| Formula | Space group | System | Functional | Remark | Result |
|---|---|---|---|---|---|
| ScZrNi$_4$Zn$_2$ | P$\bar{6}$m2, hexagonal | - | ML-DFT-r2SCAN | - | plasma frequency 4.3 eV |
| Rb$_2$ZnCdF$_6$ | P4/mbm, tetragonal | - | ML-DFT-r2SCAN | - | predicted band gap 4.0 eV |
| amorphous Si-Y-Ta-O-N (cation ratio Si:Y:Ta = 72:16:12, N/(N+O) = 0.39) | - | - | ML-DFT-r2SCAN | a learned potential made the glass | formation energy -2.2 eV/atom |
| TiHgI$_2$Cl$_3$ | Cm, monoclinic | - | ML-r²SCAN+U+rVV10 | without LO-TO splitting | top optical phonon 338 cm⁻¹ |
| Li(110) on Ca-ended CaTiO3(010) (orthorhombic perovskite structure) | - | - | ML-r²SCAN+rVV10 with HSE06 band edges | - | electron barrier 0.3 eV |
| Ag(100)/1L Bi$_2$Se$_3$ contact | - | - | ML-r²SCAN+rVV10 with HSE06 band edges | this method failed a lab check | electron barrier -0.9 eV |
| Pt(111) on a TmMg(100) substrate | - | - | ML-r²SCAN+rVV10 | this method failed a lab check | work of separation 5.2 J/m² |
| orthorhombic KZn₄P₃ | #63 | P(K) | ML-DD-RSH-CAM | further charges may be stable | transition level above valence band (+1/0) 0.4 eV |
| SrHfO$_3$ | I4/mcm, tetragonal | vanadium replacing Hf, in the growth that favours it most | ML-r²SCAN with HSE06 band edges | further charges may be stable | formation energy with Fermi level in mid gap 0.8 eV |
| amorphous Si-La-Y-O-N (cation ratio Si:La:Y = 47:34:19, N/(N+O) = 0.39) | - | - | ML-DFT-r2SCAN | a learned potential made the glass | formation energy -2.6 eV/atom |
| Mg$_2$GeO$_4$(111) contacted by W$_5$Si$_3$(101) | - | - | ML-r²SCAN+rVV10 with HSE06 band edges | this method failed a lab check | electron barrier 1.1 eV |
| Co$_2$GaSn$_2$ | P$\bar{3}$m1, trigonal | (0001) surface | an ML model of the study of adsorption in HSE06+D4 (starting from r²SCAN's structures) | - | adsorption energy of H by HSE06+D4 -0.2 eV |
| amorphous Ge–As–Sb–Se (13 at.% Ge, 8 at.% As, 33 at.% Sb and 46 at.% Se) | - | - | ML-r²SCAN+D3 | a learned potential made the glass | formation energy -0.1 eV/atom |
| OsAs$_2$(010) with a MoO$_3$(100) overlayer | - | - | ML-r²SCAN+rVV10 with HSE06 band edges | - | valence offset (film less substrate) -2.0 eV |
| amorphous Ag17S83 | - | - | ML-r²SCAN with HSE06's shift | a learned potential made the glass; this method failed a lab check | predicted Tauc gap 1.3 eV |
| Sc3Cu2Zn | P-3m1 | - | ML-DFT-r2SCAN | - | plasma frequency 4.3 eV |